Properties predicted by machine learning:

Calculations on KCuPdO2 (Imma) with ML-DFT (r2SCAN) yield a non-SOC r2SCAN band gap of 1.1 eV.